Machine-learning estimates, not calculations

compound; functional; remark; work of separation [J/m²]
cubic SiC2N4 (111) on top of α-B6O (0001); ML-estimated r2SCAN+rVV10; -; 1.75
hexagonal Cd (0001) on top of tetragonal Ta2Se (001); ML-estimated r2SCAN+rVV10; -; 0.56
C15 ScNi2 (111) on top of cubic LaPd3 (110); ML-estimated r2SCAN+rVV10; -; 3.72
cubic GaSb (111)B on top of cubic GeTe (111); ML-estimated r2SCAN+rVV10; -; 0.82
chalcopyrite CuBS2 (101) on top of hexagonal AlN (11-20); ML-estimated r2SCAN+rVV10; -; 1.19
Pm-3m Sr3SnO(100) on Pbam Pb3O4(100); ML-estimated r2SCAN+rVV10; this method failed a lab check: work of separation; 2.84
bcc W (100) on top of rhombohedral ZnPdF6 (12-32); ML-estimated r2SCAN+rVV10; this method failed a lab check: work of separation; 5.37
cubic LaNi2 (100) on top of cubic Ta3Al2C (100); ML-estimated r2SCAN+rVV10; -; 3.76